A fitted model's guesses for real and hypothetical materials:

Within ML-HSE, Au16Hg8Mg21Ca3 (P4/mmm, no. 123) is found to have an estimated band gap Eg of 0.00 eV.
Ga2TiSe5 (P-1) was studied in ML-HSE, where its estimated band gap Eg equals 0.92 eV.
GeTeS (P21/m) was studied in ML-HSE, where its estimated band gap Eg equals 0.00 eV.
Within ML-HSE, Al7Rb8SbO16 (R-3m, no. 166) is found to have an estimated band gap Eg of 4.00 eV.
Within ML-HSE, Cu10HfSi4S15 (P1, no. 1) is found to have an estimated band gap Eg of 2.39 eV.
Within ML-GW (G0W0 from r2SCAN), Ba2CrS4 (Pnma) is found to have an estimated band gap Eg of 1.50 eV.
BaFeAsO4F2 (P-1, no. 2) was studied in ML-HSE, where its estimated band gap Eg equals 3.86 eV.
LaLi2KO3 (Pmmn, no. 59) was studied in ML-HSE, where its estimated band gap Eg equals 5.03 eV.
MgKSbS3 (C2/c, no. 15) was studied in ML-HSE, where its estimated band gap Eg equals 2.66 eV.
SnFe2Ge (R-3m, no. 166) was studied in ML-HSE, where its estimated band gap Eg equals 0.00 eV.
Ag4MnBC2Cl2F11 (P2, no. 3) was studied in ML-HSE, where its estimated band gap Eg equals 3.46 eV.
SnSeS (P21/c, no. 14) was studied in ML-DD-RSH-CAM with spin-orbit coupling, where its estimated band gap Eg equals 2.79 eV.
Within ML-HSE, GaYK2Br6 (R3, no. 146) is found to have an estimated band gap Eg of 4.16 eV.
Within ML-HSE, SrCdS2O8 (P-3, no. 147) is found to have an estimated band gap Eg of 6.29 eV.
BaSc2F8 (C2) was studied in ML-HSE, where its estimated band gap Eg equals 8.71 eV.
Ca3SrBa2As4 (P-3m1, no. 164) was studied in ML-HSE, where its estimated band gap Eg equals 1.86 eV.
Within ML-HSE, Rb2GeTe3As2S6 (P1, no. 1) is found to have an estimated band gap Eg of 2.00 eV.
SrGaAlSiO6 (P21/c) was studied in ML-HSE, where its estimated band gap Eg equals 5.83 eV.
In2GeSe5 (Cmc21, no. 36) was studied in ML-HSE, where its estimated band gap Eg equals 1.52 eV.
Within ML-HSE, ZnDyRbTe3 (Cmcm, no. 63) (remark: 4f levels left out) is found to have an estimated band gap Eg of 2.04 eV.
Zn2HfS6 (Fdd2, no. 43) was studied in ML-HSE, where its estimated band gap Eg equals 2.45 eV.
InCaOP (Pca21, no. 29) was studied in ML-HSE, where its estimated band gap Eg equals 2.05 eV.
Within ML-HSE, Hf3Se (Cmc21, no. 36) is found to have an estimated band gap Eg of 0.00 eV.
ScHoSb6Te12 (P21/m, no. 11) was studied in ML-HSE (remark: 4f levels left out), where its estimated band gap Eg equals 0.91 eV.